Approximate values from a learned model (not calculations)

When orthorhombic ScAlO3 (100) covered by trigonal BaMg2Sb2 (0001) is calculated with ML-r²SCAN+rVV10 (remark: this method failed a lab check), the interfacial work of separation is 1.03 J/m². We ran ML-r²SCAN+rVV10 on F-43m LiZnN(110) on F-43m LuNiSb(110) (remark: this method failed a lab check) and found that its interfacial work of separation is 1.83 J/m². When hexagonal AcBr3 (10-11) covered by η′-Cu6Sn5 (110) is calculated with ML-r²SCAN+rVV10 (remark: this method failed a lab check), the interfacial work of separation is 0.42 J/m². We ran ML-r²SCAN+rVV10 on P-3m1 MgCl2(0001) on P-3m1 La2O3(0001) (remark: this method failed a lab check) and found that its interfacial work of separation is 0.26 J/m². When Pnma TcP3(100) on P42/nmc HfO2(001) is calculated with ML-r²SCAN+rVV10 (remark: this method failed a lab check), the interfacial work of separation is 0.97 J/m². When hexagonal BaAgSb (10-10) covered by hexagonal Pt2Ge (11-21) is calculated with ML-r²SCAN+rVV10 (remark: this method failed a lab check), the interfacial work of separation is 1.39 J/m². We ran ML-r²SCAN+rVV10 on monoclinic ZnSiO3 (100) covered by rhombohedral YOF (0001) (remark: this method failed a lab check) and found that its interfacial work of separation is 0.76 J/m². When rhombohedral Sb2Te3 (0001) covered by rutile IrO2 (100) is calculated with ML-r²SCAN+rVV10 (remark: this method failed a lab check), the interfacial work of separation is 0.84 J/m².